Surrogate-model predictions

{"formula": "zinc-blende ZnS", "sg": "F-43m", "case": "P in place of one Zn atom paired with a N_i interstitial", "xc": "ML-HSE06", "remark": "shallow levels aren't counted", "ε(+2/+1) referenced to the valence band edge [eV]": 0.28}
{"formula": "α-quartz SiO2", "case": "one Be atom in an interstitial position in the first coordination shell of Zr occupying one Si site", "xc": "surrogate HSE06", "remark": "shallow levels aren't counted", "thermodynamic 0/-1 level above the valence band [eV]": 7.52}
{"formula": "zircon, ZrSiO4", "case": "F_O-Mg_Zr pair", "xc": "surrogate HSE06", "pair binding energy for a Fermi level at the valence band's top [eV]": 0.27}
{"formula": "diamond", "case": "complex of F at an interstitial site and the V_C defect at nearest-neighbour separation", "xc": "ML-predicted HSE06", "remark": "shallow levels aren't counted", "transition level above valence band (-2/-3) [eV]": 4.9}